Calculated results with some random noise added

approximate HSE06 gives the $\mathrm{Hf_{Zr}}$-$\mathrm{Ti_{Zr}}$ associate in monoclinic ZrO$_2$ (P2$_1$/c, No. 14) an E$_c$ − ε(0/-) of 1.04 eV.
approximate HSE06 predicts that the $\mathrm{Al_{Sn}}$-$\mathrm{Al_{Sn}}$ associate in tetragonal rutile SnO$_2$ has an E$_c$ − ε(0/-) of 2.15 eV.
approximate HSE06 gives the $\mathrm{Y_{Al}}$-$\mathrm{Y_{Al}}$ associate in wurtzite AlN an E$_c$ − ε(0/-) of 0.66 eV.
approximate HSE06 gives the $\mathrm{Al_{Si}}$-$\mathrm{H_{i}}$ associate in hafnon (HfSiO$_4$) an E$_c$ − ε(+/0) of 6.2 eV.
approximate HSE06 gives the $\mathrm{B_{Si}}$-$\mathrm{Mg_{Si}}$ associate in 4H-SiC (remark: B_Si–Mg_Si can rearrange into a lower defect) an E$_c$ − ε(-/2-) of 2.31 eV.
approximate HSE06 predicts that the $\mathrm{C_{O}}$-$\mathrm{In_{Hf}}$ associate in monoclinic HfO$_2$ (P2$_1$/c, No. 14) (remark: the host may rearrange around C_O–In_Hf(+2)) has an E$_c$ − ε(3+/2+) of 2.75 eV.
approximate HSE06 gives the $\mathrm{F_{O}}$-$\mathrm{V_{Sc}}$ associate in cubic Sc$_2$O$_3$ (remark: the host may rearrange around F_O–v_Sc(+2); the host may rearrange around F_O–v_Sc(+1)) an E$_c$ − ε(2+/+) of 5.41 eV.
approximate HSE06 predicts that As on Si's site next to a vacancy of O in alpha-quartz SiO2 (P3221) (remark: at or just beyond a band edge in HSE06) has an E$_c$ − ε(-/2-) of 0.37 eV.
approximate HSE06 predicts that the $\mathrm{Sc_{Hf}}$-$\mathrm{Ti_{Hf}}$ associate in monoclinic HfZrO$_4$ (Pc, No. 7) (ordered alloy phase) has an E$_c$ − ε(2-/3-) of 0.35 eV.
approximate HSE06 gives B on Be's site next to F on O's site in wurtzite BeO (P63mc) (remark: B_Be–F_O can rearrange into a lower defect) an E$_c$ − ε(0/-) of 1.74 eV.
approximate HSE06 predicts that the $\mathrm{C_{Ga}}$-$\mathrm{N_{i}}$ associate in wurtzite GaN has an E$_c$ − ε(2+/+) of 1.88 eV.
approximate HSE06 gives the $\mathrm{Ca_{Al}}$-$\mathrm{V_{O}}$ associate in alpha-Al$_2$O$_3$ (R-3c, No. 167) an E$_c$ − ε(+/0) of 4.3 eV.
approximate HSE06 gives the $\mathrm{C_{B}}$-$\mathrm{H_{i}}$ associate in zinc-blende BN an E$_c$ − ε(+/0) of 3.56 eV.
approximate HSE06 predicts that the $\mathrm{Al_{Ge}}$-$\mathrm{S_{Ge}}$ associate in Ge-I has an E$_c$ − ε(+/0) of 0.37 eV.
approximate HSE06 predicts that the $\mathrm{In_{Zn}}$-$\mathrm{V_{Zn}}$ associate in sphalerite ZnSe (remark: the host may rearrange around In_Zn–v_Zn(+1)) has an E$_c$ − ε(+/0) of 2.09 eV.